A fitted model's guesses for real and hypothetical materials (not simulated directly)

amorphous Se89La11 oxynitride with 15% N / ML-HSE06 hybrid DFT (remark: a learned potential made the glass) / estimated gap with tail states 3.72 eV
Tb$_6$ThSe$_8$ in Cmmm, no. 65 / ML-DFT (PBEsol) / bulk modulus 81 GPa
Mn4TeS3O6 in Cm / ML-r2SCAN+U / bulk modulus 45.7 GPa
In$_x$Ga$_{1-x}$As (x = 0.625)/In$_{0.1875}$Ga$_{0.8125}$As$_{0.5625}$Sb$_{0.4375}$ interface, (001) orientation, at the in-plane lattice constant of InP / ML-HSE06 with spin–orbit coupling (remark: this method failed a lab check) / electron barrier from the first layer into the second 0.41 eV